Surrogate-model predictions

Ge [Fd-3m], Co interstitial with charge 0, diamond-cubic by ML-predicted HSE06 => migration barrier 0.14 eV
ferroelectric orthorhombic HfO2, nearest-neighbor pair of a lithium interstitial and sulfur in place of one oxygen atom by ML-HSE06 (remark: shallow levels aren't counted) => transition level for +7/+5 relative to the VBM 0.71 eV
HfZrO4 [Pc], substitutional Sb on the Hf sublattice beside Ca in place of one Hf atom, an ordered alloy by surrogate HSE06 (remark: shallow levels aren't counted) => transition level for -1/-3 relative to the VBM 4.22 eV
BeO, mobile interstitial Te, q = +2, wurtzite by ML-HSE06 => diffusion barrier 2.37 eV
rock-salt MgO, Ga_Mg-Zn_Mg complex by ML-estimated HSE06 => energy released by the reaction Ga_Mg(+1) + Zn_Mg(0) → Ga_Mg–Zn_Mg(+1) 0.09 eV
rhombohedral LaAlO3, complex of lithium at an aluminum site and a lanthanum atom at an interstitial site by ML-estimated HSE06 (remark: shallow levels aren't counted) => ε(+1/0) − E_V 4.9 eV
GaN, substitutional Ni on the Ga sublattice diffusing with a Ga vacancy in the -4 charge state, wurtzite by ML-HSE06 => rate-limiting migration barrier 2.11 eV
zinc-blende CdTe, S atom at an interstitial site [0] by ML-predicted HSE06 => hopping barrier for long-range diffusion 0.65 eV
α-Al2O3, one Ge atom in place of a host Al atom and Li substituting for Al on neighbouring sites by surrogate HSE06 => binding energy with the Fermi level at the conduction band's bottom -1.28 eV
beta-Si3N4, titanium atom occupying a silicon site beside a manganese atom occupying a silicon site by ML-predicted HSE06 => energy lowering upon pairing, Mn_Si(-2) + Ti_Si(0) → Mn_Si–Ti_Si(-2) 0.35 eV
monoclinic ZrO2, barium on the zirconium site paired with magnesium at a zirconium site by estimated HSE06 => binding energy (positive if they attract) (Ba_Zr(0) + Mg_Zr(-2) → Ba_Zr–Mg_Zr(-2)) 1.54 eV
rhombohedral YOF, Sb(i)^+3 by surrogate r2SCAN => migration barrier 2.01 eV